Machine-learning estimates, not calculations

formula & space group & case & theory & remark & result \\
\hline
monoclinic ZrO$_2$ & P2$_1$/c & Mn interstitial adjacent to a Ba substitutional on Zr & ML-estimated HSE06 hybrid DFT & - & complex binding energy for (Ba$_\text{Zr}$-Mn$_\text{i}$)$^{-}$ from Ba$_\text{Zr}^{2-}$ + Mn$_\text{i}^{+}$ (positive if bound) 0.82 eV \\
indium gallium zinc oxide InGaZnO$_4$ & P2/m & N substitutional on O adjacent to a B substitutional on Zn, modeled as an ordered alloy & ML-estimated HSE06 hybrid DFT & shallow levels aren't counted & charge-state transition level (6+/5+) referenced to the VBM 0.4 eV \\
wurtzite ZnO & P63mc & C on O's site next to interstitial C & ML-predicted HSE06 hybrid DFT & shallow levels aren't counted & charge-state transition level (+/0) referenced to the VBM 2.13 eV \\
C-type Sc$_2$O$_3$ & - & O vacancy adjacent to a Zn substitutional on Sc & ML-predicted HSE06 hybrid DFT & shallow levels aren't counted & charge-state transition level (+/0) under the CBM 1.73 eV \\
4H-SiC & - & K substitutional on C adjacent to a B substitutional on Si & surrogate HSE06 hybrid DFT & - & complex binding energy for (B$_\text{Si}$-K$_\text{C}$)$^{0}$ from B$_\text{Si}^{-}$ + K$_\text{C}^{+}$ (positive if bound) 2.59 eV \\
tetragonal SrTiO3 & I4/mcm & W on Sr's site next to interstitial Mn & ML-estimated HSE06 hybrid DFT & - & complex binding energy for (W$_\text{Sr}$-Mn$_\text{i}$)$^{3+}$ from W$_\text{Sr}^{2+}$ + Mn$_\text{i}^{+}$ (positive if bound) 0.79 eV \\
zincblende InP & F$\bar{4}$3m & Se substitutional on P adjacent to a Cl substitutional on P & ML-HSE06 hybrid DFT & - & complex binding energy for Fermi energy at the valence band edge (positive if bound) -0.52 eV \\
calcium fluoride CaF$_2$ & Fm$\bar{3}$m & migration of the Ge interstitial, fluorite-type, q=+4 & surrogate r2SCAN meta-GGA & - & migration barrier 2.39 eV \\
C & Fd$\bar{3}$m & substitutional Cr adjacent to substitutional As & ML-predicted HSE06 hybrid DFT & - & complex binding energy for neutral defects (positive if bound) 2 eV \\
rutile TiO$_2$ & - & Ta substitutional on Ti adjacent to a Cu substitutional on Ti & ML-predicted HSE06 hybrid DFT & shallow levels aren't counted & charge-state transition level (2+/+) referenced to the VBM 0.23 eV \\
monoclinic HfO$_2$ & - & Hf vacancy adjacent to an Y substitutional on Hf & ML-estimated HSE06 hybrid DFT & - & complex binding energy for neutral defects (positive if bound) 0.96 eV \\
wurtzite AlN & - & Ge substitutional on Al adjacent to an As substitutional on N & ML-estimated HSE06 hybrid DFT & - & complex binding energy for (As$_\text{N}$-Ge$_\text{Al}$)$^{+}$ from As$_\text{N}^{0}$ + Ge$_\text{Al}^{+}$ (positive if bound) 0.43 eV \\